{"formula": "Hg2 O6 Se1 Zn1", "sg": "P-1, triclinic", "xc": "ML-DFT-r2SCAN", "remark": "without LO-TO splitting", "highest zone-center phonon [cm⁻¹]": 867}
{"formula": "Ag1 S2 Sc1", "sg": "Pnma, orthorhombic", "xc": "ML-r2SCANh", "remark": "without LO-TO splitting", "highest zone-center phonon [cm⁻¹]": 378}
{"formula": "Co1 Mo1 S4 Sn1", "sg": "P-1, triclinic", "xc": "ML-r2SCAN+U", "remark": "without LO-TO splitting", "highest zone-center phonon [cm⁻¹]": 398}
{"formula": "Hf1 Li4 O4", "sg": "Cmcm, orthorhombic", "xc": "ML-DFT-r2SCAN", "remark": "without LO-TO splitting", "highest zone-center phonon [cm⁻¹]": 792}
{"formula": "F21 K4 P3 Pd1", "sg": "P-1, triclinic", "xc": "ML-DFT-r2SCAN", "remark": "without LO-TO splitting", "highest zone-center phonon [cm⁻¹]": 907}
{"formula": "Mo3 Se4 Te4 W1", "sg": "P-6m2, hexagonal", "xc": "ML-r2SCAN+rVV10", "remark": "without LO-TO splitting", "highest zone-center phonon [cm⁻¹]": 329}
{"formula": "O6 Te1 Tl2 W1", "sg": "P213, cubic", "xc": "ML-DFT-r2SCAN", "remark": "without LO-TO splitting", "highest zone-center phonon [cm⁻¹]": 915}
{"formula": "Au5 Co10 Ga4 Pd15 Sc6", "sg": "P31m, trigonal", "xc": "ML-DFT-r2SCAN", "remark": "without LO-TO splitting", "highest zone-center phonon [cm⁻¹]": 277}
{"formula": "Ca3P2", "sg": "P-3m1", "xc": "ML-r2SCAN+rVV10", "remark": "without LO-TO splitting", "highest zone-center phonon [cm⁻¹]": 287}
{"formula": "Ge3N4 (trigermanium tetranitride)", "sg": "Pmn21, orthorhombic", "xc": "ML-DFT-r2SCAN", "remark": "without LO-TO splitting", "highest zone-center phonon [cm⁻¹]": 915}
{"formula": "K2Be3Se4", "sg": "P-1", "xc": "ML-DFT-r2SCAN", "remark": "without LO-TO splitting", "highest zone-center phonon [cm⁻¹]": 615}
{"formula": "In2 Pb3 S6", "sg": "C2/m, monoclinic", "xc": "ML-DFT-r2SCAN", "remark": "without LO-TO splitting", "highest zone-center phonon [cm⁻¹]": 277}
{"formula": "Co1 Mg2 O6 W1", "sg": "P-1, triclinic", "xc": "ML-r2SCAN+U", "remark": "without LO-TO splitting", "highest zone-center phonon [cm⁻¹]": 826}
{"formula": "Al1 Co8 Ir8 Sn8 Ti7", "sg": "Ima2, orthorhombic", "xc": "ML-DFT-r2SCAN", "remark": "without LO-TO splitting", "highest zone-center phonon [cm⁻¹]": 307}
{"formula": "CrNb3O9", "sg": "Cc", "xc": "ML-r2SCAN+U", "remark": "without LO-TO splitting", "highest zone-center phonon [cm⁻¹]": 929}
{"formula": "PaO2 (protactinium(IV) oxide)", "sg": "C2/m, monoclinic", "xc": "ML-r2SCAN+U", "remark": "without LO-TO splitting", "highest zone-center phonon [cm⁻¹]": 562}
{"formula": "O1 S1 Te1", "sg": "P-62m, hexagonal", "xc": "ML-DFT-r2SCAN", "remark": "without LO-TO splitting", "highest zone-center phonon [cm⁻¹]": 656}
{"formula": "LuTiO3 perovskite", "xc": "ML-r2SCAN+U", "remark": "without LO-TO splitting", "highest zone-center phonon [cm⁻¹]": 660}
{"formula": "B2 Ca1 Rh2", "sg": "Fddd, orthorhombic", "xc": "ML-DFT-r2SCAN", "remark": "without LO-TO splitting", "highest zone-center phonon [cm⁻¹]": 766}
{"formula": "Mg14Al8InSb7O45", "sg": "P-1", "xc": "ML-DFT-r2SCAN", "remark": "without LO-TO splitting", "highest zone-center phonon [cm⁻¹]": 797}
{"formula": "Ga1 N4 Y3", "sg": "R-3m, rhombohedral", "xc": "ML-DFT-r2SCAN", "remark": "without LO-TO splitting", "highest zone-center phonon [cm⁻¹]": 650}
{"formula": "SnSO4", "sg": "Pnma", "xc": "ML-DFT-r2SCAN", "remark": "without LO-TO splitting", "highest zone-center phonon [cm⁻¹]": 1245}
{"formula": "Ag4 S7 Si2 Zn1", "sg": "Cc, monoclinic", "xc": "ML-DFT-r2SCAN", "remark": "without LO-TO splitting", "highest zone-center phonon [cm⁻¹]": 559}
{"formula": "Rh2(SO4)3", "sg": "R-3", "xc": "ML-DFT-HSE06", "remark": "without LO-TO splitting", "highest zone-center phonon [cm⁻¹]": 1277}